Crystal	Space group	System	Functional	Remark	Result
ZnSe/Ga₀.₃₇₅Al₀.₆₂₅As heterojunction, pseudomorphic on InP(110)	-	-	ML-HSE06 + spin-orbit coupling	this method failed a lab check	ΔEv (ZnSe relative to Al₀.₆₂₅Ga₀.₃₇₅As) -0.7 eV
ScCoAl	P-62m	(10-10) surface	an ML model of the study of adsorption in HSE06 (starting from r2SCAN's structures)	-	HSE06 adsorption energy of CO -2.3 eV
δ-NbN (100)/rhombohedral KLaO₂ (101̄4) Schottky contact, fit 3	-	-	ML-r2SCAN+rVV10 with HSE06 band edges	this method failed a lab check	n-SBH 1.4 eV
W₃SiC₂(101̄0) surface	P6₃/mmc	-	ML-RPBE	-	adsorption energy of atomic nitrogen at the GGA-RPBE level -1.0 eV
film of Tl (0001) on δ-MoN-type MoN (101̄0)	-	-	ML-r2SCAN+rVV10	this method failed a lab check	interfacial cleavage energy 1.0 J m⁻²
WP2 on SiGe(001)	-	-	ML-r2SCAN with HSE06 band edges	this method failed a lab check	n-SBH 0.7 eV
SrMg₂P₂	P3̄m1	Tb incorporated on the Sr sublattice (Tb_Sr)	ML-r2SCAN+rVV10 with HSE06 band edges	further charges may be stable; 4f levels left out	transition level ε(+1/0) measured from the VBM 2.0 eV
I-42d MgSiAs2(001) on C2/c Ta2O5(100)	-	-	ML-r2SCAN+rVV10 with HSE06 band edges	-	ΔEv (MgSiAs₂ relative to Ta₂O₅) 3.6 eV
Ge₇Si₂₅	P1	-	ML-r2SCAN meta-GGA	without LO-TO splitting	maximum zone-center phonon frequency (no LO-TO splitting) 506 cm-1
LaAgNb2O7	I-4m2	(001) surface	ML-r2SCAN meta-GGA	-	E_vac − E_VBM 6.1 eV
a-Hf₀.₈₈Ti₀.₁₂O₂	-	-	ML-r2SCAN meta-GGA	a learned potential made the glass	low-frequency dielectric constant 20
CoAl on ZnO(000-1)	-	-	ML-r2SCAN meta-GGA	-	interfacial energy per unit area (γ_int) -1.9 J m⁻²
Ni₄IrGa₅	P4/mmm	-	ML-r2SCAN meta-GGA	-	ωp 5.8 eV
a-Ti₀.₅₁Zr₀.₂₉La₀.₂O₁.₉	-	-	ML-r2SCAN+rVV10	a learned potential made the glass	ρ 5.0 g/cc
AgGa₂VO₆	I4̄m2	-	ML-r2SCAN+D4	-	formation energy per atom -1.9 eV per atom
Ni4PtZn5	Pm	-	ML-r2SCAN meta-GGA	-	ωp 5.5 eV